Surrogate-model predictions

ML-predicted r2SCAN+rVV10 run on I4/mmm NbPd3(101) on a P63/mmc V2AlC(0001) substrate finished: interface separation energy = 4.53 J/m^2
ML-predicted r2SCAN+rVV10 run on P4132 Ta3Al2C(100) on a P4/nmm TaMoN(001) substrate finished: interface separation energy = 2.92 J/m^2
ML-predicted r2SCAN+rVV10 run on P6/mmm YSi2(11-20) on an I-42d SiO2(001) substrate (remark: this method failed a lab check: work of separation) finished: interface separation energy = 1.59 J/m^2
ML-predicted r2SCAN+rVV10 run on Fm-3m Co2FeAl(111) on a Fm-3m LaMg3(111) substrate finished: interface separation energy = 3.24 J/m^2
ML-predicted r2SCAN+rVV10 run on P-4m2 InGaAs2(100) [zincblende (110)] on P63/mmc K3Sb(0001) finished: interface separation energy = 0.46 J/m^2
ML-predicted r2SCAN+rVV10 run on P-3m1 Nd2O3(0001) on a Cmcm KCuO2(010) substrate finished: interface separation energy = 0.58 J/m^2
ML-predicted r2SCAN+rVV10 run on Fm-3m ScB12(111) on Fd-3m TiW(111) [bcc (111)] finished: interface separation energy = 5.66 J/m^2
ML-predicted r2SCAN+rVV10 run on Pnma CaZrO3(100) on a Pnma YScO3(001) substrate finished: interface separation energy = 3.16 J/m^2
ML-predicted r2SCAN+rVV10 run on Fm-3m Cu(111) on an I-42d CuAlS2(101) substrate (remark: this method failed a lab check: work of separation) finished: interface separation energy = 1.23 J/m^2
ML-predicted r2SCAN+rVV10 run on Pnma NiGe(001) on an I-42d CuInSe2(101) substrate (remark: this method failed a lab check: work of separation) finished: interface separation energy = 1.08 J/m^2
ML-predicted r2SCAN+rVV10 run on Pm-3m HfRu(110) on a Pnma NaMgF3(001) substrate (remark: this method failed a lab check: work of separation) finished: interface separation energy = 1.19 J/m^2
ML-predicted r2SCAN+rVV10 run on F-43m GaSb(110) on a P63/mmc K3Bi(0001) substrate finished: interface separation energy = 0.35 J/m^2